Estimates, from a fitted model

ML-estimated Young modulus [GPa]:
ZnCl3 | 20
rhombohedral CaNiPd3Se8 (space group R-3m) | 61
ScCoSn | 140
Ti4InN3 | 290
TiRuGe | 230
Al0.68Ga0.12Co6.32W0.88 | 260
EuTiC5HfNbMo | 350
Ti6AlGeC4 | 310
Ti0.69Nb0.31C | 490
Tb1.97Dy0.03O3 | 170
Er0.85Y0.15H2 | 140
Yb3Ag6AsO10 | 90
TaBH4C4 | 56
Co4O | 170
Ga6P | 90
orthorhombic KLiO (space group Pnma) | 48